According to ML-r2SCAN meta-GGA, Ba8Al15CuSn3Au15 (C2/m) has an optical reflectivity R at 550 nm of 54.8 %.
According to ML-r2SCAN meta-GGA, La1 Pb4 (I4/m) has an optical reflectivity R at 550 nm of 68.5 %.
At the ML-r2SCAN meta-GGA level, Ba4 Bi10 Ge5 Ir1 Yb1 (P-3m1) shows an optical reflectivity R at 550 nm of 54.6 %.
At the ML-r2SCAN meta-GGA level, Si3AgAl12 (P-31m) shows an optical reflectivity R at 550 nm of 83.1 %.
According to ML-r2SCAN meta-GGA, Ga8 Mg3 Y3 (Immm) has an optical reflectivity R at 550 nm of 59.8 %.
According to ML-r2SCAN meta-GGA, Co6 Ru1 Si1 (Pm-3) has an optical reflectivity R at 550 nm of 62.6 %.
According to ML-r²SCAN+rVV10, Bi2 Se2 Te1 Ti5 Y10 (R-3m) has an optical reflectivity R at 550 nm of 44.4 %.
According to ML-r2SCAN meta-GGA, Sc3IrAu2 (P4/mmm) has an optical reflectivity R at 550 nm of 36.7 %.
At the ML-r2SCAN meta-GGA level, Au4 Cu1 Sc5 (P4/mmm) shows an optical reflectivity R at 550 nm of 30.3 %.
According to ML-r2SCAN meta-GGA, Co9 Ir4 U3 (I4/mmm) has an optical reflectivity R at 550 nm of 59.3 %.
According to ML-r2SCAN meta-GGA, Ge1 Ru5 Sc6 (Immm) has an optical reflectivity R at 550 nm of 43.3 %.
At the ML-r²SCAN+rVV10 level, As7 Ba2 Sb15 Sn28 Te12 (P3m1) shows an optical reflectivity R at 550 nm of 59.0 %.
At the ML-r2SCAN meta-GGA level, B3 Ir3 Pd1 Rh1 (Pmmm) shows an optical reflectivity R at 550 nm of 51.1 %.
According to ML-r2SCAN meta-GGA, H1 Rh1 Ru1 Zn1 (F-43m) has an optical reflectivity R at 550 nm of 57.3 %.
At the ML-r2SCAN meta-GGA level, Bi2 Hf3 Ta3 (R32) shows an optical reflectivity R at 550 nm of 53.4 %.
At the ML-r2SCAN meta-GGA level, Mg8Ti4As6P3C3 (P-3m1) shows an optical reflectivity R at 550 nm of 40.9 %.
At the ML-r2SCAN meta-GGA level, Ag2 Ba6 Cu7 Fe2 Ti7 (P4/mmm) shows an optical reflectivity R at 550 nm of 48.6 %.
According to ML-r2SCAN meta-GGA, Cu6 Mo1 Ru7 Tb4 W2 (Im-3m) has an optical reflectivity R at 550 nm of 59.9 %.
At the ML-r2SCAN meta-GGA level, Mg2In3Ga (C2/m) shows an optical reflectivity R at 550 nm of 85.7 %.
According to ML-r2SCAN meta-GGA, Ir1 P2 Sc6 (P-62m) has an optical reflectivity R at 550 nm of 39.3 %.
At the ML-r2SCAN meta-GGA level, Al1 Zn2 Zr3 (P4/mmm) shows an optical reflectivity R at 550 nm of 52.7 %.
At the ML-r2SCAN meta-GGA level, Ga3 Pd1 Si2 Sr3 (P-62m) shows an optical reflectivity R at 550 nm of 56.9 %.
At the ML-r2SCAN meta-GGA level, Cu2 Fe1 Rh2 Zn7 (Im-3) shows an optical reflectivity R at 550 nm of 58.9 %.
At the ML-r2SCAN meta-GGA level, Ba1 In6 Ir1 (P4/mmm) shows an optical reflectivity R at 550 nm of 55.6 %.